Surrogate-model predictions for known or invented materials (not simulated directly).

S23Sb37Se22Te18 glass by ML-r2SCAN meta-GGA (remark: a learned potential made the glass) → static dielectric constant 32
Nb3Ge/ZnO(0001) interface by ML-r2SCAN with HSE06 band edges (remark: this method failed a lab check) → electron injection barrier -0.6 eV
1L-InSe on a Ru(10-11) electrode by ML-r2SCAN+rVV10 with HSE06 band edges (remark: this method failed a lab check) → electron injection barrier 1.0 eV
amorphous Si73La17Ti10 oxide by ML-r2SCAN meta-GGA (remark: a learned potential made the glass) → energy of formation per atom -3.1 eV/atom
Hf-Ni-Sn compound HfNiSn4 (I4/mcm, no. 140), neutral tin monovacancy, Sn-rich by ML-r2SCAN meta-GGA → ΔEf 0.5 eV
TaZnGeMo (Pm, no. 6) by ML-r2SCAN meta-GGA → plasma energy 3.9 eV
Ga11Ge49Sb26Ta14 glass by ML-r2SCAN with HSE06's shift (remark: a learned potential made the glass; this method failed a lab check) → estimated Tauc-plot optical bandgap 0.8 eV
SrCuSi (P63/mmc) by ML-r2SCAN meta-GGA → E_form -0.4 eV/atom